Output of a DFT surrogate (not simulated directly)

Al<sub>4</sub>TiO<sub>8</sub> in C2/m, substitutional Rh impurity at the Ti site
functional: ML-DFT-HSE06
remark: further charges may be stable
E(+/0) - E<sub>VBM</sub>: 0.57 eV

CaOsB in Pmmn
functional: ML-vdW-DF3-opt2
enthalpy of formation: -0.21 eV/atom

PbBi2O4 in C2, (001) surface
functional: ML-DFT-r2SCAN
VBM depth below vacuum: 4.82 eV

W2Si3As3S4 in P-6, (10-12) surface, from the bulk band edges
functional: ML-r²SCAN+rVV10
VBM depth below vacuum: 5.30 eV

LaRhTeO<sub>6</sub> in P312, 300 K
functional: ML-r²SCAN+U
isotopically pure lattice thermal conductivity: 8.5 W m-1 K-1

ScBi<sub>3</sub>S<sub>3</sub>O<sub>3</sub> in P1
functional: ML-r²SCAN, quasi-harmonic to first order
r²SCAN orientation-averaged coefficient of linear thermal expansion at room temperature: 12.6 10⁻⁶/K

Zn-doped hcp-Co at 500 K
functional: ML-DFT-r2SCAN
free energy change per solute atom on segregation from the bulk to grain boundaries: -0.13 eV

Sr<sub>2</sub>P<sub>3</sub>O<sub>9</sub> in P2<sub>1</sub>, (10-1) slab, from the bulk band edges
functional: ML-DFT-HSE06
VBM depth below vacuum: 7.53 eV

amorphous Si75C25 at 2.203 g/cm³
functional: ML-r²SCAN+rVV10
remark: a learned potential made the glass
formation energy per atom: 0.34 eV/atom

BaNi<sub>3</sub>FeO<sub>8</sub> in C2/m
functional: ML-DFT-HSE06
predicted energy gap: 1.97 eV

C<sub>6</sub>H<sub>4</sub>Cl<sub>2</sub>O<sub>2</sub>S in P2<sub>1</sub>/c, (001) slab
functional: ML-DFT-r2SCAN
E<sub>surf</sub>: 0.07 J/m^2

Y2O2Te in I4/mmm, (001) surface
functional: ML-DFT-r2SCAN
E<sub>surf</sub>: 0.81 J/m^2

P63/mmc Ho(10-11) on P-3m1 ZrS2(0001)
functional: ML-r²SCAN+rVV10 with HSE06 band edges
remark: this method failed a lab check; 4f levels left out
electron Schottky barrier: 0.21 eV

LiZrPdIn in F-43m, Zr vacancy
functional: ML-DFT-HSE06
remark: further charges may be stable
E(0/−) - E<sub>VBM</sub>: 0.17 eV

Cu2HgSiS4 in Pmn21, Tm on Hg's site
functional: ML-DFT-HSE06
remark: further charges may be stable; 4f levels left out
E(+/0) - E<sub>VBM</sub>: 1.59 eV

BL VTe<sub>5</sub>
functional: ML-r²SCAN+rVV10
remark: this method failed a lab check
W<sub>sep</sub>: 0.314 J/m^2